Approximate values from a learned model for possibly hypothetical materials:

[ML-r²SCAN+rVV10] Pb2Se2S in Immm: shear modulus = 16.9 GPa
[ML-r²SCAN+rVV10 with HSE06 band edges] Cc BiScO3(010) on F-43m HfPdSn(110): valence offset (film less substrate) = -2.78 eV
[ML-DFT-r2SCAN] SrTaO2N in Pmc21, 300 K: isotopically pure lattice thermal conductivity = 4.5 W/(m K)
[ML-r²SCAN with HSE06 band edges] Er5Ga3 on BP(001) (remark: this method failed a lab check; 4f levels left out): electron barrier = 0.77 eV
[ML-r²SCAN+rVV10] a-Si-Al-La-O (cation ratio Si:Al:La = 88:8:4) (remark: a learned potential made the glass): density = 2.43 g/cm³
[ML-DFT-r2SCAN] amorphous Co-B-Hf alloy (25 at.% B and 11 at.% Hf, balance Co) (remark: a learned potential made the glass): density = 9.55 g/cm³
[ML-DFT-r2SCAN] YAlN2 in Pna21: mean linear thermal expansion at 300 K = 4.3 ppm/K
[ML-RPBE] Nb4SiC2(130) in Cmcm: adsorption energy of OOH by RPBE = 2.07 eV